Surrogate-model predictions

B-terminated aluminium diboride-type MgB2(0001) with a Sr(111) overlayer by surrogate r²SCAN+rVV10 (remark: this method has passed no lab check, and failed one on pairs that react) → work of separation 3.09 J m-2
Cmce CoGe2(110) on R-3m B6As(0001) by surrogate r²SCAN+rVV10 (remark: this method failed a lab check: work of separation) → work of separation 3.25 J m-2
cubic GaAs(110)/cubic K2SnCl6(110) interface by surrogate r²SCAN+rVV10 → work of separation 0.29 J m-2
cubic C(100)/orthorhombic ScAlO3(001) interface by surrogate r²SCAN+rVV10 → work of separation 2.61 J m-2
P63/mmc Zr(10-11) on F-43m BAs(111)A by surrogate r²SCAN+rVV10 (remark: this method failed a lab check: work of separation) → work of separation 4.44 J m-2
rhombohedral LaAlO3(10-14)/cubic CuI(110) interface by surrogate r²SCAN+rVV10 → work of separation 0.61 J m-2
I4/mmm In(001) on Fm-3m LuS(100) by surrogate r²SCAN+rVV10 → work of separation 1.11 J m-2
bcc Cs(100)/L21 Co2MnSn(110) interface by surrogate r²SCAN+rVV10 → work of separation 0.94 J m-2
hexagonal TaSi2(0001)/fcc Cu(111) interface by surrogate r²SCAN+rVV10 → work of separation 3.59 J m-2
orthorhombic VB(111)/monoclinic As2Se3(010) interface by surrogate r²SCAN+rVV10 (remark: this method failed a lab check: work of separation) → work of separation 1.8 J m-2
monoclinic TiO(201)/orthorhombic InS(010) interface by surrogate r²SCAN+rVV10 (remark: this method failed a lab check: work of separation) → work of separation 2.4 J m-2
antifluorite Rh2P(111)/cubic Tl2PtCl6(111) interface by surrogate r²SCAN+rVV10 (remark: this method failed a lab check: work of separation) → work of separation 0.99 J m-2
tetragonal Y2BiO2(101)/orthorhombic Cu2GeTe3(121) interface by surrogate r²SCAN+rVV10 → work of separation 1.27 J m-2
hexagonal VB2(10-12)/cubic ScSe(100) interface by surrogate r²SCAN+rVV10 → work of separation 2.14 J m-2
cubic RhSi(111)/trigonal Tm2O2S(0001) interface by surrogate r²SCAN+rVV10 (remark: this method failed a lab check: work of separation) → work of separation 1.79 J m-2
hexagonal Cd(0001)/cubic SrO(100) interface by surrogate r²SCAN+rVV10 (remark: this method failed a lab check: work of separation) → work of separation 0.65 J m-2
Im-3m Ta(110) on Pnma Sr2Sn(100) by surrogate r²SCAN+rVV10 (remark: this method failed a lab check: work of separation) → work of separation 1.49 J m-2
trigonal Co2AlSi2(01-11)/cubic ZnSe(110) interface by surrogate r²SCAN+rVV10 (remark: this method failed a lab check: work of separation) → work of separation 1.29 J m-2
hexagonal Ru(0001)/rhombohedral Cs2O(0001) interface by surrogate r²SCAN+rVV10 (remark: this method failed a lab check: work of separation) → work of separation 0.74 J m-2
trigonal CaMg2N2(0001)/tetragonal MgSiAs2(100) interface by surrogate r²SCAN+rVV10 → work of separation 1.53 J m-2
P21/c XeF3(11-1) on I4/mmm Ba2ZrO4(001) by surrogate r²SCAN+rVV10 → work of separation 0.95 J m-2
P4/mmm FePt(101) on R-3m CaGa2As2(11-20) by surrogate r²SCAN+rVV10 (remark: this method failed a lab check: work of separation) → work of separation 2.19 J m-2
orthorhombic ZrTe5(010)/tetragonal CdSnAs2(101) interface by surrogate r²SCAN+rVV10 (remark: this method failed a lab check: work of separation) → work of separation 0.29 J m-2
α-Pt2Si(101)/tetragonal Ba2HfS4(110) interface by surrogate r²SCAN+rVV10 (remark: this method failed a lab check: work of separation) → work of separation 1.13 J m-2